Surrogate-model predictions

{"compound": "cubic potassium magnesium fluoride (100) covered by cubic TaIr₃(110)", "method": "estimated r²SCAN+rVV10", "remark": "this method failed a lab check: work of separation", "work of separation [J/m²]": 1.03}
{"compound": "monoclinic titanium monoxide (201) covered by cubic triiron aluminide (110)", "method": "estimated r²SCAN+rVV10", "work of separation [J/m²]": 3.12}
{"compound": "cubic cadmium fluoride (111) covered by hexagonal boron nitride (0001)", "method": "estimated r²SCAN+rVV10", "work of separation [J/m²]": 0.34}
{"compound": "hexagonal molybdenum mononitride (101̄1) covered by tetragonal titanium aluminide (001)", "method": "estimated r²SCAN+rVV10", "work of separation [J/m²]": 5.04}